Within ML-r2SCAN+rVV10 with HSE06 band edges, the cubic Rb$_2$TeCl$_6$(111)/trigonal CaMg$_2$Bi$_2$(10$\bar{1}$1) heterointerface is found to have a valence offset (film less substrate) of -3.38 eV.